Machine-learned estimates follow: all values approximate what the named method would give, and none is a calculation or measurement. Some random noise has been added.

ML-predicted HSE06 puts the pairing energy (neutral pair from neutral constituents, positive means attraction) for a N_O-Mn_Ti pair in rutile (TiO2) at 1.62 eV.
According to ML-predicted r2SCAN, the interfacial work of separation (both surfaces relaxed, impurity retained by the one that binds it more strongly) for the Ag(111)-on-SiO2(111) (α-cristobalite structure) interface carrying 1.1e15 atoms/cm² of B (remark: not checked against measurements) equals 0.25 J m⁻².
The interface segregation energy for the Au_i defect at the interface of Sb (arsenic type) on SiGe(110) (remark: an idealized interface), according to ML-predicted r2SCAN, is about -2.54 eV.
In the ML-predicted r2SCAN description of the Mo(110)-on-CoSi(110) (FeSi structure) interface carrying 1.4e15 S atoms per square centimetre (remark: not checked against measurements), the separation energy per unit area (after relaxation, impurity kept on the side that minimizes the energy) is 1.4 J m⁻².
According to ML-predicted HSE06, the trapping energy (energy released when the neutral cluster binds one more neutral interstitial) for the vacancy-dopant cluster S3V in germanium after capturing Na at an interstitial site equals about 2.4 eV.
For the work of separation after relaxation of the Ir(001)/RuO2(110) (rutile structure) junction incorporating 7.7e14 Zr atoms per square centimetre (remark: this method has passed no lab check, and failed one on pairs that react), ML-predicted r2SCAN+rVV10 yields about 4.1 J m⁻².
Estimated pairing energy for neutral pair from neutral constituents (energy released on pairing) for the Ge-Bi pair (Ge_Mo–Bi_S) in 2H-MoS2 (No. 194) (ML-predicted HSE06): 0.65 eV.
Applied to the Ag_i-Sc_i associate in o-HfO2 (Pca21), ML-predicted HSE06 gives the association energy for neutral defects (> 0 is attractive) as 0.55 eV.
If ML-predicted r2SCAN is used for C-ended WC(0001) (tungsten carbide structure) coated with Pd(001), with 9.1 atoms of S per square nanometre at the boundary (remark: not checked against measurements), the resulting work of separation after relaxation is 1.7 J m⁻².
For a complex of a substitutional H impurity at the O site and a substitutional Ga impurity at the Sn site (HO–GaSn) in rutile stannic oxide, the ML-predicted HSE06 association energy (neutral defects, > 0 is attractive) is 1.1 eV.
The ML-predicted r2SCAN value of the interface segregation energy (lowest-energy interface site minus semiconductor bulk site) for Sn on Si(100) with substitutional C on the Si site at the interface (remark: an idealized interface) is -0.4 eV.
Within ML-predicted HSE06, the binding energy E$_{b}$ (positive if bound) for neutral defects for a vacancy of O next to W on Sc's site in cubic Sc2O3 (Ia-3) comes to about -0.1 eV.
